Estimates for ideal, clean interfaces

According to ML-predicted r²SCAN+rVV10, a NaTl-type LiGa(111)/hexagonal Ta₂GaC(0001) stack has a work of separation of 2.6 J m-2.

According to ML-predicted r²SCAN+rVV10, Cmcm TaB(111) on P-3m1 Nd2O3(01-11) (remark: this method failed a lab check: work of separation) has a work of separation of 1.9 J m-2.

At the ML-predicted r²SCAN+rVV10 level, a hexagonal AlN(112̄0)/orthorhombic FeP₂(001) stack shows a work of separation of 2.5 J m-2.

According to ML-predicted r²SCAN+rVV10, a cubic SrHg(111)/rhombohedral La₄Ti₃O₁₂(011̄2) stack (remark: this method failed a lab check: work of separation) has a work of separation of 1.6 J m-2.

At the ML-predicted r²SCAN+rVV10 level, P63/mmc AuSn(10-10) on R-3m RbHoSe2(10-11) (remark: this method failed a lab check: work of separation) shows a work of separation of 0.6 J m-2.

At the ML-predicted r²SCAN+rVV10 level, a hexagonal Ho(0001)/C15 ScNi₂(110) stack shows a work of separation of 3.5 J m-2.

According to ML-predicted r²SCAN+rVV10, Fm-3m LuS(100) on Fm-3m Na2Se(110) (remark: this method failed a lab check: work of separation) has a work of separation of 0.5 J m-2.

At the ML-predicted r²SCAN+rVV10 level, P4/mbm RbAlF4(001) on I4/mmm CsAuCl3(001) shows a work of separation of 0.2 J m-2.

At the ML-predicted r²SCAN+rVV10 level, a rhombohedral Y₂C(0001)/D03 LaMg₃(110) stack shows a work of separation of 1.7 J m-2.

According to ML-predicted r²SCAN+rVV10, Pm-3m ThTe(100) on Fm-3m PbS(100) (remark: this method failed a lab check: work of separation) has a work of separation of 2.8 J m-2.

According to ML-predicted r²SCAN+rVV10, a fcc Ag(110)/β-BaCu₄S₃(011) stack (remark: this method failed a lab check: work of separation) has a work of separation of 1.1 J m-2.

At the ML-predicted r²SCAN+rVV10 level, a trigonal Si₃N₄(101̄0)/double perovskite Ca₃WO₆(010) stack shows a work of separation of 3.2 J m-2.

At the ML-predicted r²SCAN+rVV10 level, a cubic SrTl(110)/tetragonal WSi₂(001) stack shows a work of separation of 2 J m-2.

According to ML-predicted r²SCAN+rVV10, Ag(001) on WC-ended W2C(110) (ζ-Fe2N structure) (remark: this method has passed no lab check, and failed one on pairs that react) has a work of separation of 2.4 J m-2.

According to ML-predicted r²SCAN+rVV10, Pm-3m Ti3InN(100) on Fm-3m NbN(100) has a work of separation of 2.9 J m-2.

According to ML-predicted r²SCAN+rVV10, Ba(110) on top of Li₃PO₄(010) (remark: this method failed a lab check: a work of adhesion's change between two substrates) has a work of separation of 0.5 J m-2.

According to ML-predicted r²SCAN+rVV10, Im-3m Li(110) on Fm-3m MnO(100) (remark: this method failed a lab check: work of separation) has a work of separation of 1.4 J m-2.

At the ML-predicted r²SCAN+rVV10 level, a cubic TbHg(111)/orthorhombic YGe(111) stack shows a work of separation of 2 J m-2.

At the ML-predicted r²SCAN+rVV10 level, P4/mbm Nb3B2(100) on P-421c Pd4Se(100) shows a work of separation of 4.6 J m-2.

According to ML-predicted r²SCAN+rVV10, V(110) on top of Re-terminated ReB₂(0001) (remark: this method has passed no lab check, and failed one on pairs that react) has a work of separation of 6.1 J m-2.

At the ML-predicted r²SCAN+rVV10 level, a B2 HoRh(110)/cubic SrPd₂(111) stack shows a work of separation of 2.1 J m-2.

At the ML-predicted r²SCAN+rVV10 level, a B2 VTc(100)/cubic CdF₂(110) stack (remark: this method failed a lab check: work of separation) shows a work of separation of 2.4 J m-2.

According to ML-predicted r²SCAN+rVV10, a B2 ErMg(110)/hexagonal Ni₃N(112̄1) stack has a work of separation of 3.8 J m-2.

According to ML-predicted r²SCAN+rVV10, a monoclinic BiVO₄(010)/tetragonal HfO₂(100) stack has a work of separation of 1.3 J m-2.